ML-r2SCAN+rVV10 gives a tetragonal CoPt (001)/rhombohedral RbLaO₂ (0001) stack (remark: this method failed a lab check) a work of separation per unit area of 0.47 J m-2. ML-r²SCAN predicts that Li8N2Te (I41md) has a B_0 of 49.3 GPa. ML-r2SCAN+rVV10 gives Zr₀.₆₃Y₀.₂Si₀.₁₇O₁.₁₁₄N₀.₅₂₄ glass (remark: a learned potential made the glass) a modulus of elasticity in tension of 133 GPa. ML-r²SCAN predicts that Fe in Pt at 800 K has a free energy of grain boundary segregation of 0.09 eV.